Estimated by a model fitted to DFT

MgCl2 (0001) on top of YPtSb (110) was studied in surrogate r²SCAN+rVV10, where its separation work equals 0.32 J/m^2.

Within surrogate r²SCAN+rVV10, cubic TaN (100) on top of RbMnF3 (100) (remark: this method failed a lab check: work of separation) is found to have a separation work of 1.42 J/m^2.

Within surrogate r²SCAN+rVV10, Hf (10-10) on top of Y2C (10-14) is found to have a separation work of 2.33 J/m^2.

P63/mmc ZrNi3(0001) on Fm-3m Pt(111) was studied in surrogate r²SCAN+rVV10, where its separation work equals 4.56 J/m^2.